Predictions of a model fitted to DFT for real and hypothetical materials (not simulated directly):

Crystal  Space group  System  Method  Result
La1 Ni4 Zn8 (103) surface  I4/mmm  -  ML-RPBE  adsorption energy of CO by RPBE -1.38 eV
Hf5S4  I4/m  (310) surface  ML-RPBE  adsorption energy of H by RPBE -0.34 eV
Ni1 S1 (0001) surface  P6$_3$/mmc  -  ML-RPBE  adsorption energy of H by RPBE -0.01 eV
Gd1 Ni2 Pt1 (221) surface  Pmma  -  ML-RPBE  adsorption energy of N by RPBE -0.52 eV
Al1 Cu3 Ti2 (10$\bar{1}$0) surface  P6$_3$/mmc  -  ML-DFT-r2SCAN  adsorption energy of C by r2SCAN 1.11 eV
Mo3 O10 Rb2 (110) surface  C2/c  -  ML-BEEF-vdW, on RPBE's structures  adsorption energy of O by BEEF-vdW 3.22 eV
Pb2 Pt1 Se2 (100) surface  P4/nmm  -  an ML model of the study of adsorption in HSE06+D4 (starting from r2SCAN's structures)  adsorption energy of H by HSE06+D4 -0.04 eV
Mo1 Si5 (0001) surface  P$\bar{6}$2m  -  ML-RPBE  adsorption energy of N by RPBE -0.54 eV